Estimates, from a fitted model

ML-estimated forbidden gap [eV]
BiTeBr0.96Cl0.04 [P3m1], 0.59
ordered BaTe0.5Se0.5, 3.26
K2.25Rb0.75Ta2AsS11, 2.23
Ge0.74Sn0.26O2, 4.21
Cd0.2Ga0.8Sb0.41Te0.59, 1.04
AgSb(PS3)2, 1.99
NbCu3Se0.7O3.3, 2.01
Ru3ClO4 [C2/c], 0.65